# Predictions of a model fitted to DFT

[ML-r²SCAN+rVV10] YInS₂ (No. 5): distance to the next valence band = 1.512 eV